Compound  Method  Remark  Result
In0.6875Ga0.3125As0.0625P0.75Sb0.1875/In0.25Al0.4375Ga0.3125As0.5P0.5 grown on GaAs(110)  ML-HSE06+SOC  this method failed a lab check  conduction-band offset (In0.25Al0.4375Ga0.3125As0.5P0.5 minus In0.6875Ga0.3125As0.0625P0.75Sb0.1875) 0.38 eV
In0.25Ga0.75As0.3125P0.6875/In0.6875Ga0.3125As0.5P0.5 grown on GaAs(110)  ML-HSE06+SOC  this method failed a lab check  conduction-band offset (In0.6875Ga0.3125As0.5P0.5 minus In0.25Ga0.75As0.3125P0.6875) -0.31 eV
CdS0.1875Se0.8125/In0.75Ga0.25P0.375Sb0.625 grown on InP(110)  ML-HSE06+SOC  this method failed a lab check  conduction-band offset (In0.75Ga0.25P0.375Sb0.625 minus CdS0.1875Se0.8125) 0.40 eV
GaAs0.5625P0.4375/In0.8125Al0.1875As0.9375P0.0625 grown on InAs0.25P0.75(001)  ML-HSE06+SOC  this method failed a lab check  conduction-band offset (In0.8125Al0.1875As0.9375P0.0625 minus GaAs0.5625P0.4375) -0.23 eV
In0.8125Ga0.1875As0.5625P0.4375/AlAs0.1875Sb0.8125 grown on InP(001)  ML-HSE06+SOC  this method failed a lab check  conduction-band offset (AlAs0.1875Sb0.8125 minus In0.8125Ga0.1875As0.5625P0.4375) 0.81 eV
In0.25Al0.75As0.75Sb0.25/AlAs0.25Sb0.75 grown on In0.9375Ga0.0625P(001)  ML-HSE06+SOC  this method failed a lab check  conduction-band offset (AlAs0.25Sb0.75 minus In0.25Al0.75As0.75Sb0.25) -0.06 eV
InAs/In0.5625Al0.1875Ga0.25As grown on AlAs0.75Sb0.25(001)  ML-HSE06+SOC  this method failed a lab check  conduction-band offset (In0.5625Al0.1875Ga0.25As minus InAs) 0.35 eV
ZnO/Al0.4375Ga0.5625N grown on GaN(10−10)  ML-HSE06+SOC  this method failed a lab check  conduction-band offset (Al0.4375Ga0.5625N minus ZnO) 0.80 eV
Ge/In0.25Al0.5625Ga0.1875As0.3125P0.6875 grown on GaAs(001)  ML-HSE06+SOC  this method failed a lab check  conduction-band offset (In0.25Al0.5625Ga0.1875As0.3125P0.6875 minus Ge) 0.06 eV
CdS0.8125Se0.1875/In0.4375Ga0.5625P grown on GaAs(001)  ML-HSE06+SOC  this method failed a lab check  conduction-band offset (In0.4375Ga0.5625P minus CdS0.8125Se0.1875) 0.77 eV
InAs/HgSe0.3125Te0.6875 on MgS0.3125Te0.6875(110)  ML-HSE06+SOC  this method failed a lab check  conduction-band offset (HgSe0.3125Te0.6875 minus InAs) 0.00 eV
InAs0.0625P0.9375/InP grown on InP(001)  ML-HSE06+SOC  this method failed a lab check  conduction-band offset (InP minus InAs0.0625P0.9375) 0.03 eV
Hg0.6875Zn0.1875Cd0.125Te/Zn0.25Cd0.75Te on MgSe0.125Te0.875(110)  ML-HSE06+SOC  this method failed a lab check  conduction-band offset (Zn0.25Cd0.75Te minus Hg0.6875Zn0.1875Cd0.125Te) 0.84 eV
MgS0.5625Se0.4375/AlAs0.3125Sb0.6875 on InSb(001)  ML-HSE06+SOC  this method failed a lab check  conduction-band offset (AlAs0.3125Sb0.6875 minus MgS0.5625Se0.4375) -0.05 eV
MgS0.3125Te0.6875/Zn0.6875Mg0.3125Te grown on In0.75Al0.25As(001)  ML-HSE06+SOC  this method failed a lab check  conduction-band offset (Zn0.6875Mg0.3125Te minus MgS0.3125Te0.6875) 0.12 eV
GaSb/In0.125Al0.875Sb grown on In0.875Ga0.125As(001)  ML-HSE06+SOC  this method failed a lab check  conduction-band offset (In0.125Al0.875Sb minus GaSb) 0.21 eV
In0.125Al0.875As0.6875Sb0.3125/In0.1875Al0.8125As grown on GaP0.375Sb0.625(001)  ML-HSE06+SOC  this method failed a lab check  conduction-band offset (In0.1875Al0.8125As minus In0.125Al0.875As0.6875Sb0.3125) -0.13 eV
In0.25Al0.75P/ZnSe0.875Te0.125 grown on GaAs(001)  ML-HSE06+SOC  this method failed a lab check  conduction-band offset (ZnSe0.875Te0.125 minus In0.25Al0.75P) 0.11 eV
In0.3125Al0.6875As0.3125Sb0.6875/AlAs0.25Sb0.75 grown on InAs(001)  ML-HSE06+SOC  this method failed a lab check  conduction-band offset (AlAs0.25Sb0.75 minus In0.3125Al0.6875As0.3125Sb0.6875) -0.02 eV
GaAs/Al0.5625Ga0.4375P grown on GaP(001)  ML-HSE06+SOC  this method failed a lab check  conduction-band offset (Al0.5625Ga0.4375P minus GaAs) -0.28 eV
Al0.5Ga0.5As0.5P0.5/In0.375Ga0.625P grown on GaAs(001)  ML-HSE06+SOC  this method failed a lab check  conduction-band offset (In0.375Ga0.625P minus Al0.5Ga0.5As0.5P0.5) 0.10 eV
Al0.6875Ga0.3125As0.6875P0.3125/Al0.6875Ga0.3125As0.25P0.75 grown on GaP(110)  ML-HSE06+SOC  this method failed a lab check  conduction-band offset (Al0.6875Ga0.3125As0.25P0.75 minus Al0.6875Ga0.3125As0.6875P0.3125) 0.05 eV
Al0.0625Ga0.9375As0.4375Sb0.5625/In0.375Ga0.625As0.5625P0.4375 grown on Zn0.625Cd0.375Se(001)  ML-HSE06+SOC  this method failed a lab check  conduction-band offset (In0.375Ga0.625As0.5625P0.4375 minus Al0.0625Ga0.9375As0.4375Sb0.5625) -0.32 eV
InP0.6875Sb0.3125/In0.3125Al0.1875Ga0.5As0.75Sb0.25 grown on In0.25Al0.75Sb(110)  ML-HSE06+SOC  this method failed a lab check  conduction-band offset (In0.3125Al0.1875Ga0.5As0.75Sb0.25 minus InP0.6875Sb0.3125) -0.11 eV